{"compound": "Rb2LaBiS4", "space_group": "P2/m", "method": "ML-r2SCAN shifted to the HSE06 gap+SOC", "absorption threshold for vertical transitions at α = 1 μm⁻¹ [eV]": 2.44}
{"compound": "Li2AgRhF6", "space_group": "R3, No. 146", "method": "ML-r2SCAN shifted to the HSE06 gap", "absorption threshold for vertical transitions at α = 1 μm⁻¹ [eV]": 4.24}
{"compound": "C26F30O19", "space_group": "C2, No. 5", "method": "ML-r2SCAN+rVV10 shifted to the HSE06 gap", "absorption threshold for vertical transitions at α = 1 μm⁻¹ [eV]": 4.64}
{"compound": "Na6LaCo3Te8", "space_group": "R3m, No. 160", "method": "ML-r2SCAN+rVV10 shifted to the HSE06 gap", "absorption threshold for vertical transitions at α = 1 μm⁻¹ [eV]": 1.70}
{"compound": "Rb4PdP2S8", "space_group": "P-1", "method": "ML-r2SCAN+rVV10 shifted to the HSE06 gap", "absorption threshold for vertical transitions at α = 1 μm⁻¹ [eV]": 3.21}
{"compound": "Ca3Al3P5", "space_group": "P-1", "method": "ML-r2SCAN shifted to the HSE06 gap", "absorption threshold for vertical transitions at α = 1 μm⁻¹ [eV]": 2.53}
{"compound": "Fr2AsOF5", "space_group": "Pnnm, No. 58", "method": "ML-r2SCAN shifted to the HSE06 gap", "absorption threshold for vertical transitions at α = 1 μm⁻¹ [eV]": 6.46}
{"compound": "CsRbTe2O8", "space_group": "P2_1/c, No. 14", "method": "ML-r2SCAN+U shifted to the HSE06 gap", "absorption threshold for vertical transitions at α = 1 μm⁻¹ [eV]": 4.21}
{"compound": "Rb3TaSe4", "space_group": "P-3m1, No. 164", "method": "ML-r2SCAN+rVV10 shifted to the HSE06 gap", "absorption threshold for vertical transitions at α = 1 μm⁻¹ [eV]": 3.10}
{"compound": "Sr3NdRhO6", "space_group": "R-3c, No. 167", "method": "ML-r2SCAN shifted to the HSE06 gap", "absorption threshold for vertical transitions at α = 1 μm⁻¹ [eV]": 3.99}
{"compound": "Cs2U3O8(TeO3)2", "space_group": "P-1, No. 2", "method": "ML-r2SCAN shifted to the HSE06 gap+SOC", "absorption threshold for vertical transitions at α = 1 μm⁻¹ [eV]": 3.70}
{"compound": "Tl2MoCl6", "space_group": "Immm, No. 71", "method": "ML-r2SCAN+rVV10 shifted to the HSE06 gap", "absorption threshold for vertical transitions at α = 1 μm⁻¹ [eV]": 1.65}